Throughout this document, values are a machine-learned model's estimates of what the named functional would produce, not calculations or measurements. Some random noise has been added.

Applied to SiGe, ordered as zinc blende (the real alloy is random) with Pd occupying one Ge site sitting right next to Sc at an interstitial site, ML-predicted HSE06 gives the complex binding energy (sum of the two neutral formation energies minus that of the neutral pair) as about 1.7 eV.
In this work, the relaxed interfacial work of separation for Ru(0001) on Ti-ended PbTiO3(100) (tetragonal perovskite structure) with C at a coverage of 0.60 ML trapped beneath the film (remark: not checked against measurements) at the ML-predicted r2SCAN level is 1.3 J/m².
Within ML-predicted HSE06, the trapping energy (energy released when the neutral cluster binds one more neutral interstitial) for the complex formed when the Hf_i defect joins the vacancy-centred Se3V cluster in silicon comes to 2.15 eV.
This section concerns an extra Mo atom between lattice sites and F substituting for As side by side in InGaAs2 (P-4m2), whose binding energy (neutral pair relative to its separate neutral parts, positive if bound) in ML-predicted HSE06 is about 1.33 eV.
According to ML-predicted r2SCAN+rVV10, the work of adhesion (energy per area to part the interface into relaxed surfaces, leaving the impurity where the energy is lower) for Cu3Au(111) deposited over a sheet density of 4.5e14 Ti atoms per cm² on fluorite-type CaF2(111) (remark: this method failed a lab check: a work of adhesion's change between two substrates) equals about 1.06 J/m².
Within ML-predicted HSE06, the total neutral-cluster binding energy for a single MgTe2V defect in Si comes to about 7.70 eV.
[ML-predicted HSE06] The binding energy for Bi substituting for Zn adjacent to one Au atom in place of a host Zn atom in zinc-blende ZnS (remark: all defects neutral) is 3.1 eV.
ML-predicted HSE06 puts the binding energy for SiGe with one H atom in an interstitial position sitting right next to a single Ru atom replacing Si (remark: all defects neutral) at 1.8 eV.
As for Mn on the Cu sublattice with the V_O defect as its nearest neighbour in cuprite Cu2O, the pair binding energy (energy of the isolated neutral defects minus that of the neutral pair) with ML-predicted HSE06 comes out at about 0.6 eV.
If you need the relaxed adhesion energy (work per area to split the interface, minimized over which surface keeps the impurity) for W(110) deposited over a sheet density of 4.7e14 B atoms per cm² on N-ended tungsten carbide-type TaN(10-12) (remark: not checked against measurements), ML-predicted r2SCAN gives 3.2 J/m2.
The predicted binding energy (cost of moving the two defects far apart, all species neutral) for an extra B atom between lattice sites with F at an interstitial site as its nearest neighbour in SiC (P63mc), using ML-predicted HSE06, is 2.9 eV.
The predicted film-substrate work of separation (including relaxation, with the impurity remaining on the surface where it is more stable) for Mo(110) on TaN(001) (rock salt structure) with 1.4e15 B atoms per square centimetre where the two meet (remark: this method has passed no lab check, and failed one on pairs that react), using ML-predicted r2SCAN+rVV10, is 2.9 J/m2.
The ML-predicted r2SCAN value of the segregation energy (minimum dopant energy over interface sites minus its energy within the semiconductor) for a single S interstitial at the La (fcc)/Si(111) interface (remark: an idealized interface) is -5.2 eV.
For the nearest-neighbour configuration of H occupying one Te site and Fe at an interstitial site in zinc-blende ZnTe (remark: all defects neutral), the ML-predicted HSE06 pair binding energy is about 2.1 eV.
Our ML-predicted r2SCAN+rVV10 estimate of the work of adhesion (energy per area to part the interface into relaxed surfaces, leaving the impurity where the energy is lower) for Cu(111) on Pd2Si(10-11) (Fe2P structure) with Si at a dose of 7.0e14 cm^-2 where the two meet (remark: this method has passed no lab check, and failed one on pairs that react) is about 2.80 J/m2.
At the ML-predicted r2SCAN+rVV10 level, the relaxed work of separation for TiN(001)/Hf-ended aluminium diboride-type HfB2(0001) with S at a dose of 7.8e14 cm^-2 between film and substrate (remark: this method has passed no lab check, and failed one on pairs that react) is 1.0 J/m².
Modelling Sb at a site normally held by O and one Cu atom in an interstitial position in adjacent positions in the rhombohedral LaAlO3 lattice (remark: all defects neutral) with ML-predicted HSE06, one finds that the pairwise binding energy is 3.40 eV.
Turning to interstitial Zr in the first coordination shell of Cd occupying one Sn site in SnO, the ML-predicted HSE06 pair dissociation energy (energy needed to split the neutral pair into isolated neutral defects) amounts to 1.67 eV.
